Estimates, from a fitted model

# ML-estimated band-gap energy [electronvolts]; ML-estimated Debye temperature Θ_D [kelvins]; ML-estimated bulk modulus [gigapascals]; ML-estimated formation energy [eV atom⁻¹]
WS1.61Se0.39 | 2.0, 251, 57, -0.9
cesium indium tungsten oxide (CsIn0.2W1.8O6) | 3.4, 269, 66, -2.3
erbium silver telluride (ErAgTe2) | 1.2, 178, 46.3, -1.0
Zn0.87Ca0.13O | 3.4, 393, 124, -2.0
copper sodium telluride (Cu1.67Na0.13Te) | 0.71, 192, 59, -0.19
terbium iron sulfide (Tb2FeS4) | 1.2, 292, 78, -1.8
lead tin molybdenum oxide (PbSn0.91Mo0.09O3) | 3.2, 338, 110, -1.6
ClO2 (C2/m, #12) | 4.2, 191, 10.6, 0.02
Rh3SeBr13 | 1.6, 133, 14.6, -0.48
BaTb2O4 | 4.7, 370, 119, -3.6
TaCsSe2O7 | 4.5, 249, 29.6, -1.8
Sb0.15Bi1.85SeI2O11 | 3.6, 236, 50, -0.8
ZnCsCO3F | 6.1, 283, 45.6, -2.1
Tl2SeBr6 | 2.0, 124, 19.3, -0.54
lithium indium sulfide (Li5InS4) (P21/m, #11) | 3.6, 371, 38.7, -1.4
Mn0.8Ba0.2SiN2 | 3.2, 614, 160, -1.1